Estimated by a model fitted to DFT

## Fm-3m Cu(110) on Pm-3m CoGa(110)
ML-r2SCAN+rVV10 results
work of separation W_sep: 3.07 J/m2

## Ni3Sn4(100) [C2/m]/Nb3Sn(100) [Pm-3n] interface
ML-r2SCAN+rVV10 results
work of separation W_sep: 3.5 J/m2

## FePt(001) [P4/mmm]/Co2Si(101) [Pnma] interface
ML-r2SCAN+rVV10 results
work of separation W_sep: 4.67 J/m2

## Ti5Si3(10-10) [P63/mcm]/LaPd3(111) [Pm-3m] interface
ML-r2SCAN+rVV10 results
work of separation W_sep: 3.13 J/m2

## W(110) [Im-3m]/YB2(11-20) [P6/mmm] interface
ML-r2SCAN+rVV10 results
work of separation W_sep: 3.88 J/m2

## Mo3Ga(110) [Pm-3n]/LaRh(010) [Cmcm] interface
ML-r2SCAN+rVV10 results
work of separation W_sep: 2.87 J/m2

## ScPd3(111) [Pm-3m]/Ag(111) [Fm-3m] interface
ML-r2SCAN+rVV10 results
work of separation W_sep: 2.92 J/m2

## Pm-3m LuMg(110) on Pnma ZrPtGe(101)
ML-r2SCAN+rVV10 results
work of separation W_sep: 3.12 J/m2

## Im-3m Nb(110) on Fd-3m LaPt2(111)
ML-r2SCAN+rVV10 results
work of separation W_sep: 3.23 J/m2

## R-3c Zr3O(10-11) on Pm-3m PrHg(100)
ML-r2SCAN+rVV10 results
work of separation W_sep: 2.62 J/m2

## P63/mmc Mg(10-10) on P63/mmc Zn(0001)
ML-r2SCAN+rVV10 results
work of separation W_sep: 1.32 J/m2

## Bi(0001) coating on Si-terminated 312 MAX-type Ti3SiC2(0001)
ML-r2SCAN+rVV10 results
remark: this method has passed no lab check, and failed one on pairs that react
work of separation W_sep: 0.7 J/m2